# Properties predicted by machine learning

CaCrF6 in No. 148 was studied in ML-r²SCAN+U shifted to the HSE06 gap, where its birefringence in the long-wavelength limit equals 0.0099.
CrSCl in Pmmn was studied in ML-r²SCAN+rVV10 shifted to the HSE06 gap, where its birefringence in the long-wavelength limit equals 0.51.
Within ML-r²SCAN+rVV10 shifted to the HSE06 gap, Na2CdSnSe4 in I-4 is found to have a birefringence in the long-wavelength limit of 0.043.
AlCu2RhH8 in P-3m1 was studied in ML-r²SCAN shifted to the HSE06 gap, where its birefringence in the long-wavelength limit equals 0.154.
CsAlC4N4 in No. 88 was studied in ML-r²SCAN shifted to the HSE06 gap, where its birefringence in the long-wavelength limit equals 0.0092.
Mg2BiTaN4 in No. 9 was studied in ML-r²SCAN shifted to the HSE06 gap, where its birefringence in the long-wavelength limit equals 0.146.
Within ML-r²SCAN shifted to the HSE06 gap, BaAg2Se2 in I4/mmm is found to have a birefringence in the long-wavelength limit of 0.098.
ThOSe in No. 129 was studied in ML-r²SCAN shifted to the HSE06 gap, where its birefringence in the long-wavelength limit equals 0.114.
Within ML-r²SCAN shifted to the HSE06 gap, SrPaO2(NO4) in No. 14 is found to have a birefringence in the long-wavelength limit of 0.106.
Within ML-r²SCAN+U shifted to the HSE06 gap, BaReV2O8 in No. 12 is found to have a birefringence in the long-wavelength limit of 0.128.
K6ZnCo2H14 in I4/mcm was studied in ML-r²SCAN shifted to the HSE06 gap, where its birefringence in the long-wavelength limit equals 0.0184.
RbKCs2I4 in P2/m was studied in ML-r²SCAN+rVV10 shifted to the HSE06 gap, where its birefringence in the long-wavelength limit equals 0.0023.
Within ML-r²SCAN+rVV10 shifted to the HSE06 gap, Sc2P2S6 in No. 12 is found to have a birefringence in the long-wavelength limit of 0.28.
HfTiRh2Bi2 in No. 6 was studied in ML-r²SCAN shifted to the HSE06 gap, where its birefringence in the long-wavelength limit equals 0.0079.
MgGaF5 in No. 14 was studied in ML-r²SCAN+U shifted to the HSE06 gap, where its birefringence in the long-wavelength limit equals 0.0087.
Within ML-r²SCAN shifted to the HSE06 gap, SrAl2Sb2O7 in No. 155 is found to have a birefringence in the long-wavelength limit of 0.103.
K3DyNb2O8 in No. 164 was studied in ML-r²SCAN shifted to the HSE06 gap, where its birefringence in the long-wavelength limit equals 0.068.
Within ML-r²SCAN+U shifted to the HSE06 gap, Mg2NiNb2O8 in No. 15 is found to have a birefringence in the long-wavelength limit of 0.068.
Ag2PbSnCl6 in No. 146 was studied in ML-r²SCAN+rVV10 shifted to the HSE06 gap, where its birefringence in the long-wavelength limit equals 0.032.
Within ML-r²SCAN shifted to the HSE06 gap, Ca2MoO5 in P1 is found to have a birefringence in the long-wavelength limit of 0.080.
Within ML-r²SCAN shifted to the HSE06 gap, (NH4)3La2(PO4)3 in No. 15 is found to have a birefringence in the long-wavelength limit of 0.0189.
Within ML-r²SCAN+rVV10 shifted to the HSE06 gap, Sc(NH3)At in P21 is found to have a birefringence in the long-wavelength limit of 0.132.
RbZnClF2 in No. 99 was studied in ML-r²SCAN shifted to the HSE06 gap, where its birefringence in the long-wavelength limit equals 0.056.
Within ML-r²SCAN+rVV10 shifted to the HSE06 gap, AuPuBr6 in No. 12 is found to have a birefringence in the long-wavelength limit of 0.45.
Within ML-r²SCAN shifted to the HSE06 gap, Na4CdWO6 in No. 5 is found to have a birefringence in the long-wavelength limit of 0.059.
Within ML-r²SCAN shifted to the HSE06 gap, CaAl2F8 in No. 123 is found to have a birefringence in the long-wavelength limit of 0.0059.
C12H26B2O10 in No. 2 was studied in ML-r²SCAN+rVV10 shifted to the HSE06 gap, where its birefringence in the long-wavelength limit equals 0.060.
GaTeH3Br4 in No. 36 was studied in ML-r²SCAN+rVV10 shifted to the HSE06 gap, where its birefringence in the long-wavelength limit equals 0.106.
C10H14ClBrO3 in No. 2 was studied in ML-r²SCAN+rVV10 shifted to the HSE06 gap, where its birefringence in the long-wavelength limit equals 0.182.
Li2[B(OH)4]Cl in P4/nmm was studied in ML-r²SCAN shifted to the HSE06 gap, where its birefringence in the long-wavelength limit equals 0.0133.
GdMnTeO6 in P312 was studied in ML-r²SCAN+U shifted to the HSE06 gap, where its birefringence in the long-wavelength limit equals 0.125.
Within ML-r²SCAN shifted to the HSE06 gap, NaAu(SeO4)2 in P21/c is found to have a birefringence in the long-wavelength limit of 0.211.